Approximate values from a learned model for materials that may not exist (not calculations)

ML-HSE06 + SOC run on In0.4375Ga0.5625As0.1875P0.8125/In0.75Al0.125Ga0.125As heterojunction, (001) orientation, at the in-plane lattice constant of In0.7Al0.3As (remark: this method failed a lab check) finished: VBM of the first layer relative to the second layer = 0.0 eV